Estimates for ideal, clean interfaces

Within ML-r2SCAN+rVV10, AuSn4(010) [Ccce] covered by TaSi2(10-10) [P6422] is found to have an ideal work of separation (W_sep) of 2.04 J/m^2. Fm-3m Co(100) on F-43m HfPdSn(110) was studied in ML-r2SCAN+rVV10 (remark: this method failed a lab check: work of separation), where its ideal work of separation (W_sep) equals 3.73 J/m^2. Within ML-r2SCAN+rVV10, CaSnO3(10-14) [R-3] covered by ZrSi2(021) [Cmcm] (remark: this method failed a lab check: work of separation) is found to have an ideal work of separation (W_sep) of 1.74 J/m^2. InSiTe3(0001) [P-31m] covered by LiZn(111) [Fd-3m] was studied in ML-r2SCAN+rVV10 (remark: this method failed a lab check: work of separation), where its ideal work of separation (W_sep) equals 1.07 J/m^2. Within ML-r2SCAN+rVV10, TaNi2(001) [I4/mmm] covered by PdHg(111) [P4/mmm] is found to have an ideal work of separation (W_sep) of 3.52 J/m^2. Within ML-r2SCAN+rVV10, Cr3C(001) [Pnma] covered by FeSn(10-10) [P6/mmm] is found to have an ideal work of separation (W_sep) of 3.79 J/m^2. Within ML-r2SCAN+rVV10, P63/mcm Zr5Al3C(10-11) on Ibam Ti6Ge5(011) is found to have an ideal work of separation (W_sep) of 3.99 J/m^2. Within ML-r2SCAN+rVV10, R-3m PdCoO2(0001) on Fm-3m Cu(100) is found to have an ideal work of separation (W_sep) of 4.38 J/m^2. NdMg2(110) [Fd-3m] covered by TiN(100) [Fm-3m] was studied in ML-r2SCAN+rVV10, where its ideal work of separation (W_sep) equals 1.59 J/m^2. GaAs(111)B [F-43m] covered by NaYS2(0001) [R-3m] was studied in ML-r2SCAN+rVV10, where its ideal work of separation (W_sep) equals 0.79 J/m^2. LaCuOSe(100) [P4/nmm] covered by Cu3Sn(100) [Pmmn] was studied in ML-r2SCAN+rVV10 (remark: this method failed a lab check: work of separation), where its ideal work of separation (W_sep) equals 0.89 J/m^2. P213 OsSi(100) on Fm-3m PbS(100) was studied in ML-r2SCAN+rVV10, where its ideal work of separation (W_sep) equals 1.73 J/m^2. YPt2(110) [Fd-3m] covered by NbIr3(100) [Pm-3m] was studied in ML-r2SCAN+rVV10, where its ideal work of separation (W_sep) equals 4.16 J/m^2. Within ML-r2SCAN+rVV10, SrHfO3(010) [Pnma] covered by PbS(100) [Fm-3m] is found to have an ideal work of separation (W_sep) of 1.36 J/m^2. V2C(111) (ζ-Fe2N type) with a Ni(111) overlayer was studied in ML-r2SCAN+rVV10 (remark: this method has passed no lab check, and failed one on pairs that react), where its separation work equals 3.93 J/m^2. Within ML-r2SCAN+rVV10, CuPd(110) on Si-ended RuSi(111) (caesium chloride structure) (remark: this method has passed no lab check, and failed one on pairs that react) is found to have a separation work of 3.69 J/m^2. Within ML-r2SCAN+rVV10, Pb2ZrTiO6(100) [I4mm] [perovskite (110)] covered by Al(110) [Fm-3m] (remark: this method failed a lab check: work of separation) is found to have an ideal work of separation (W_sep) of 1.74 J/m^2. Within ML-r2SCAN+rVV10, Re(10-10) [P63/mmc] covered by Tm(10-11) [P63/mmc] is found to have an ideal work of separation (W_sep) of 3.93 J/m^2. Within ML-r2SCAN+rVV10, CdZnTe2(100) [P-4m2] [zincblende (110)] covered by NbTe4(100) [P4/mcc] (remark: this method failed a lab check: work of separation) is found to have an ideal work of separation (W_sep) of 0.34 J/m^2. DyH2(110) [Fm-3m] covered by Nb(100) [Im-3m] was studied in ML-r2SCAN+rVV10, where its ideal work of separation (W_sep) equals 2.24 J/m^2. MgAg(111) [Pm-3m] covered by NbAs(101) [I41md] was studied in ML-r2SCAN+rVV10, where its ideal work of separation (W_sep) equals 1.98 J/m^2. Within ML-r2SCAN+rVV10, P4/nmm BaHI(001) on P21/m TiS3(10-1) is found to have an ideal work of separation (W_sep) of 0.24 J/m^2. Within ML-r2SCAN+rVV10, CaF2(110) [Fm-3m] covered by La2BiO2(101) [I4/mmm] (remark: this method failed a lab check: work of separation) is found to have an ideal work of separation (W_sep) of 0.97 J/m^2. VTc(100) [Pm-3m] covered by RuAl(100) [Pm-3m] was studied in ML-r2SCAN+rVV10, where its ideal work of separation (W_sep) equals 8.68 J/m^2. Within ML-r2SCAN+rVV10, Immm Nb3B4(001) on Fm-3m LaSb(100) is found to have an ideal work of separation (W_sep) of 2.77 J/m^2. Within ML-r2SCAN+rVV10, Fm-3m Mg2Si(110) on F-43m ZnTe(110) is found to have an ideal work of separation (W_sep) of 1.37 J/m^2. Within ML-r2SCAN+rVV10, LaCuO3(01-12) [R-3c] covered by HfW2(100) [Fd-3m] is found to have an ideal work of separation (W_sep) of 8.19 J/m^2. Within ML-r2SCAN+rVV10, Fm-3m YPo(100) on Fm-3m Cu(111) is found to have an ideal work of separation (W_sep) of 1.65 J/m^2. Within ML-r2SCAN+rVV10, Fm-3m Pt(100) on Pm-3m YbIn(100) is found to have an ideal work of separation (W_sep) of 3.99 J/m^2. Sc2O3(100) [Ia-3] covered by MoSi2(001) [I4/mmm] was studied in ML-r2SCAN+rVV10 (remark: this method failed a lab check: work of separation), where its ideal work of separation (W_sep) equals 1.61 J/m^2. Within ML-r2SCAN+rVV10, LaVO4(001) [P21/c] covered by Pt3Ge2(100) [Pnma] (remark: this method failed a lab check: work of separation) is found to have an ideal work of separation (W_sep) of 0.93 J/m^2. Within ML-r2SCAN+rVV10, BN(110) (zinc blende structure) with a Ca(111) overlayer (remark: this method failed its lab check) is found to have a separation work of 1.49 J/m^2.